Machine-learning estimates for materials that may not exist (not first-principles results):

Within ML-r2SCAN, C4NbScTa2 (P2/m, #10) is found to have a bulk modulus K of 288 GPa.
Within ML-r²SCAN+U, O16ScTaTi6 (C2/m, #12) is found to have an estimated E_gap of 2.65 eV.
Within ML-r²SCAN+rVV10, AlBeLiSe4Zn (Pc, #7) is found to have a ΔHf of -1.05 eV/atom.
a film of NiP on AlGaAs2 (110) was studied in ML-r²SCAN with HSE06 band edges (remark: this method failed a lab check), where its electron injection barrier equals 0.93 eV.
an amorphous Tb2Ba2O5 gate dielectric on GaN was studied in ML-r²SCAN with hybrid band edges (remark: a learned potential made the glass; this method failed a lab check; 4f levels left out), where its CBO (Tb2Ba2O5 − GaN) equals 1.18 eV.
2L-NiCl3 was studied in ML-r²SCAN+rVV10 (remark: this method failed a lab check), where its ideal work of separation equals 0.229 J/m2.
NaHg11V12F72 (C2/m) was studied in ML-HSE06, where its estimated E_gap equals 2.40 eV.
amorphous Al0.55Y0.22Si0.23O1.62 was studied in ML-r2SCAN (remark: a learned potential made the glass), where its estimated band gap (tail states included) equals 4.43 eV.
Within ML-r2SCAN, a neutral V_S center in HO5STm (P21, #4) (under sulfur-rich conditions) is found to have a ΔEf of 8.16 eV.
amorphous Mo62Bi34Al4 oxide was studied in ML-r²SCAN+rVV10 (remark: a learned potential made the glass), where its energy of formation equals -2.11 eV/atom.
Within ML-RPBE, a (110) slab of Fe7Y6 (Pbam, #55) is found to have an energy of hydrogen adsorption with the revised Perdew–Burke–Ernzerhof (RPBE) functional of -0.82 eV.
Within ML-HSE06, the (01-12) surface of Mg2ZnO3 (P-3m1) (from the bulk band edges) is found to have an E_vac − E_VBM of 6.11 eV.